formula & space group & case & theory & remark & ionization energy [eV] \\
\hline
yttrium tungsten nitride YWN$_{3}$ & P4mm & (210) slab & ML-r2SCAN & - & 4.89 \\
calcium titanium oxide Ca$_{2}$TiO$_{4}$ & P4$_{2}$/ncm & (100) slab & ML-r2SCAN & - & 5.98 \\
calcium mercury zinc selenide CaHgZn$_{2}$Se$_{4}$ & I$\bar{4}$2m & (101) slab & ML-r²SCAN+rVV10 & - & 5.77 \\
As1 I5 Sr4 & C2/m & (100) slab & ML-r2SCAN & - & 4.84 \\
SiNH & Pca21 & (001) surface & ML-r2SCAN & - & 6.31 \\
Al6 Mg4 O12 Te1 & I$\bar{4}$3m & (110) slab & ML-r2SCAN & - & 5.40 \\
Zr3Ni4As4 & I-42m & (101) surface & ML-r2SCAN & - & 4.29 \\
lanthanum selenide La$_{2}$Se$_{3}$ & Fddd & (011) slab & ML-r2SCAN & - & 5.54 \\
lithium erbium fluoride LiErF$_{4}$ & I4$_{1}$/amd & (110) slab & ML-r2SCAN & 4f levels left out & 9.13 \\
F6 O6 S1 Se2 & I422 & (100) slab & ML-r²SCAN+rVV10 & - & 8.76 \\
Cl1 S1 Sr1 & Cmce & (101) slab & ML-r2SCAN & - & 4.75 \\
strontium iridium tantalum oxide SrIrTaO$_{6}$ & P312 & (11$\bar{2}$2) slab & ML-r2SCAN & - & 5.45 \\
Cu1 S1 Sc1 Se1 & P3m1 & (01$\bar{1}$2) slab & ML-r²SCAN+rVV10 & - & 5.14 \\
Al2 O7 Po2 & C2/m & (51$\bar{2}$) slab & ML-PBEsol & - & 5.84 \\
C$_{12}$H$_{8}$Eu$_{2}$N$_{4}$O$_{14}$ & C2/c & (100) slab & ML-r2SCAN & - & 6.58 \\
tetragonal Na2ZnTiS4 (2 1 1) surface & I-4, tetragonal & - & ML-r2SCAN & - & 5.70 \\
Ca2 F9 H6 N3 Zn4 & Cmc2$_{1}$ & (110) slab & ML-r2SCAN & - & 6.02 \\
Ba2CaZn3F12 & R-3m & (10-17) surface & ML-r2SCAN & - & 7.36 \\
holmium tantalum oxide HoTaO$_{4}$ & C2/c & (110) slab & ML-r2SCAN & 4f levels left out & 5.99 \\
potassium scandium oxide KScO$_{2}$ & R$\bar{3}$m & (10$\bar{1}$4) slab & ML-r²SCAN+rVV10 & - & 4.09 \\
PrInO3 & Pnma & (121) surface & ML-r2SCAN & 4f levels left out & 6.14 \\
SrCdSnGe2Sb2S10 & P-1 & (10-1) surface & ML-r²SCAN+rVV10 & - & 5.46 \\
Cd1 Ge1 K2 Te4 & Fddd & (001) slab & ML-r²SCAN+rVV10 & - & 4.88 \\
La10Zn5W3Mo2O30 & I4/m & (100) surface & ML-r2SCAN & - & 3.33 \\